Machine-learning estimates, not calculations

[estimated r2SCAN+rVV10] P212121 BaSiO3(001) on Pnma Rb2ZnCl4(001): ideal work of separation = 0.46 J/m²
[estimated r2SCAN+rVV10] Pt (111) with an AuSn (10-10) overlayer: ideal work of separation = 2.63 J/m²
[estimated r2SCAN+rVV10] LiBr (100) with a NaYS2 (10-14) overlayer: ideal work of separation = 0.74 J/m²
[estimated r2SCAN+rVV10] CoAl(110) on La2O3(0001) (A-type sesquioxide structure) (remark: this method failed a lab check: a work of adhesion's change between two substrates): ideal work of separation = 1.05 J/m²
[estimated r2SCAN+rVV10] cubic C (111) with a Bi (0001) overlayer (remark: this method failed a lab check: work of separation): ideal work of separation = 1.84 J/m²
[estimated r2SCAN+rVV10] HfB2 (0001) with a TaO2 (100) overlayer: ideal work of separation = 3.34 J/m²
[estimated r2SCAN+rVV10] ZnCN2 (110) with a SrMg (110) overlayer (remark: this method failed a lab check: work of separation): ideal work of separation = 1.12 J/m²
[estimated r2SCAN+rVV10] Au (111) with a Ti2AlN (0001) overlayer: ideal work of separation = 4.74 J/m²